# Machine-learning estimates (not calculations)

compound & symmetry & functional & electron effective mass m* [m_0] \\
\hline
Sb$_2$SeS$_2$ & Pnma & ML-r2SCAN+rVV10, without spin-orbit coupling, over all directions & 0.35 \\
BaCo$_2$Zr$_4$O$_{12}$ & C2 & ML-r2SCAN+U & 14.3 \\
C$_{26}$H$_{20}$Mn$_2$Ru$_4$O$_{12}$Cl$_2$ & P$\bar{1}$ & ML-r2SCAN+rVV10 & 12.6 \\
Li$_3$PuSe$_3$ & R$\bar{3}$ & ML-r2SCAN+rVV10 & 16.3 \\
tungsten dinitride & P$\bar{6}$m2 & ML-r2SCAN & 0.54 \\
Sr$_4$Nb$_2$O$_9$ & P$\bar{1}$ & ML-r2SCAN & 1.60 \\
Nd9Mn9Ge2O35 & P1 & ML-r2SCAN & 1.24 \\
ordered Rb$_{0.5}$K$_{0.5}$CaSb & P4mm & ML-r2SCAN+rVV10 & 0.50 \\